Properties predicted by machine learning for possibly hypothetical materials

Within ML-r2SCAN meta-GGA, AlCa2Ru2 in Cmce is found to have a reflectivity at 650 nm of 53 %.